Machine-learning estimates, not calculations

Within surrogate HSE06, the In_Hf-Cr_i complex in monoclinic HfO2 is found to have a binding energy of the -2 complex of 0.07 eV.

Within ML-predicted HSE06, the La_C-V_Si pair in 4H-SiC is found to have a binding energy with the Fermi level at the valence band's top of 5.42 eV.